Learned estimates of DFT results for known or invented materials (not first-principles results):

formula & space group & case & method & remark & transition level ε(+1/0) measured from the VBM [eV] \\
\hline
GaAs & P4$_{2}$/mnm & Ga$_\text{i}$ & ML-r2SCAN with HSE06 band edges & further charges may be stable & 1.3 \\
KSrHfTaN4 & P4/nmm & N vacancy & ML-r2SCAN with HSE06 band edges & further charges may be stable & 2.1 \\
sodalite-type Ca$_{4}$Al$_{6}$O$_{13}$ & - & H$_\text{i}$ & ML-r2SCAN with HSE06 band edges & further charges may be stable & 4.1 \\
In$_{4}$As$_{3}$P & P$\bar{4}$3m & As$_\text{i}$ & ML-hybrid DFT (HSE06) & further charges may be stable & 0.7 \\
svabite (Ca$_{5}$As$_{3}$O$_{12}$F) & - & V$_\text{O}$ & ML-hybrid DFT (HSE06) & further charges may be stable & 2.2 \\
Ba$_{3}$NF$_{3}$ & P2$_{1}$/m & Y$_\text{Ba}$ & ML-r2SCAN with HSE06 band edges & further charges may be stable & 2.2 \\
CaYCuTeSe$_{2}$ & Cmcm & Co$_\text{Cu}$ & ML-hybrid DFT (HSE06) & further charges may be stable & 0.5 \\
KNdS2 & R-3m & Fe on Nd's site & ML-hybrid DFT (HSE06) & further charges may be stable; 4f levels left out & 0.1 \\
SrSnAs$_{2}$ & P2$_{1}$/c & As$_\text{i}$ & ML-r2SCAN with HSE06 band edges & further charges may be stable & 0.5 \\
Sr$_{2}$InNbO$_{6}$ & P2$_{1}$/c & Ni$_\text{In}$ & ML-r2SCAN with HSE06 band edges & further charges may be stable & 1.6 \\
BaS$_{3}$ & P$\bar{4}$2$_{1}$m & H$_\text{i}$ & ML-r2SCAN+rVV10 with HSE06 band edges & further charges may be stable & 0.9 \\
In$_{2}$SbP & I$\bar{4}$2d & P$_\text{In}$ & ML-DD-RSH-CAM & further charges may be stable & 0.7 \\
SrSb2O4 & P42/mbc & Si on Sb's site & ML-r2SCAN with HSE06 band edges & further charges may be stable & 1.9 \\
AgCuAl$_{2}$S$_{4}$ & I$\bar{4}$2m & Ba$_\text{Ag}$ & ML-DD-RSH-CAM & further charges may be stable & 3.1 \\
K2Li4Be2O5 & P42/mnm & Al on Be's site & ML-r2SCAN with HSE06 band edges & further charges may be stable & 4.1 \\
stannite Cu$_{2}$BeSnS$_{4}$ & - & Mn$_\text{Cu}$ & ML-r2SCAN with HSE06 band edges & further charges may be stable & 1.1 \\
SiC & P63mc & Co on Si's site & ML-r2SCAN with HSE06 band edges & further charges may be stable & 1.2 \\
Cd$_{4}$BeSe$_{5}$ & I$\bar{4}$ & Be$_\text{i}$ & ML-r2SCAN with HSE06 band edges & further charges may be stable & 2.0 \\
ScAlTiO$_{5}$ & P$\bar{1}$ & F$_\text{O}$ & ML-hybrid DFT (HSE06) & further charges may be stable & 4.0 \\
PmScO$_{3}$ & Pnma & V$_\text{O}$ & ML-DD-RSH-CAM & further charges may be stable; 4f levels left out & 4.9 \\
BaTi$_{2}$O$_{5}$ & Pnma & Ta$_\text{Ti}$ & ML-r2SCAN with HSE06 band edges & further charges may be stable & 4.1 \\
Ba$_{3}$Y$_{2}$O$_{6}$ & I4/mmm & N$_\text{O}$ & ML-hybrid DFT (HSE06) & further charges may be stable & 1.4 \\
Rb$_{3}$AlP$_{2}$ & P2/m & Ge$_\text{P}$ & ML-r2SCAN with HSE06 band edges & further charges may be stable & 0.2 \\
LiBeP & P-6m2 & interstitial Li & ML-hybrid DFT (HSE06) & further charges may be stable & 1.4 \\
BeSiAsP & Cc & O$_\text{As}$ & ML-r2SCAN with HSE06 band edges & further charges may be stable & 1.1 \\
LaSb3O9 & P21/m & O vacancy & ML-r2SCAN with HSE06 band edges & further charges may be stable & 2.5 \\
Hf$_{3}$ZrO$_{8}$ & I$\bar{4}$2m & Nb$_\text{Hf}$ & ML-hybrid DFT (HSE06) & further charges may be stable & 4.0 \\
Ca$_{3}$SnO & Pm$\bar{3}$m & Li$_\text{i}$ & ML-r2SCAN with HSE06 band edges & further charges may be stable & 0.3 \\
Sr$_{2}$TeF$_{2}$ & I4/mmm & Br$_\text{Te}$ & ML-r2SCAN with HSE06 band edges & further charges may be stable & 2.9 \\
Mg2Mo3O8 & P63mc & I on O's site & ML-hybrid DFT (HSE06) & further charges may be stable & 2.1 \\
K$_{2}$CO$_{3}$ & C2/c & Li$_\text{i}$ & ML-r2SCAN with HSE06 band edges & further charges may be stable & 4.9 \\
PtN2Br2 & C2/m & Br vacancy & ML-r2SCAN+rVV10 with HSE06 band edges & further charges may be stable & 0.9 \\